Rough figures, taken from calculations and perturbed at random

## polar orthorhombic HfO2 [Pca21], nearest-neighbor pair of a Zr atom occupying a Hf site and Ta replacing a Hf atom
approximate HSE06 results
ε(+1/0) referenced to the valence band edge: 4.75 eV